Compound & Symmetry & Theory & Remark & ω$_{max}$(Γ) [cm-1] \\
\hline
Dy2CdIn2TeSe6 & R-3m & ML-r2SCAN+rVV10 & without LO-TO splitting & 218 \\
SnSb4Se7 & P-3m1 & ML-r2SCAN+rVV10 & without LO-TO splitting & 205 \\
BaRaSiGeAu$_{2}$O$_{12}$ & I4mm & ML-DFT-r2SCAN & without LO-TO splitting & 904 \\
lithium iridium sulfide (LiIrS$_{2}$) & P$\bar{3}$m1 & ML-DFT-r2SCAN & without LO-TO splitting & 379 \\
Dy$_{4}$AgBSe$_{8}$ & C2 & ML-r2SCANh & without LO-TO splitting & 573 \\
SrLa$_{3}$MgScO$_{8}$ & Amm2 & ML-DFT-r2SCAN & without LO-TO splitting & 664 \\
SrCd$_{5}$Ta$_{2}$O$_{2}$N$_{6}$ & Pm & ML-DFT-r2SCAN & without LO-TO splitting & 877 \\
strontium lanthanum cobalt oxide (SrLa$_{2}$CoO$_{6}$) & P1 & ML-r2SCAN+U & without LO-TO splitting & 631 \\
magnesium azide (Mg(N$_{3}$)$_{2}$) & Fddd & ML-r2SCANh & without LO-TO splitting & 2357 \\
yttrium magnesium sulfide (Y$_{2}$MgS) & P$\bar{3}$m1 & ML-DFT-r2SCAN & without LO-TO splitting & 298 \\
MnNbO4 & P-1 & ML-r2SCAN+U & without LO-TO splitting & 828 \\
lanthanum oxide (La$_{2}$O$_{3}$) & P$\bar{4}$m2 & ML-PBEsol+U & without LO-TO splitting & 477 \\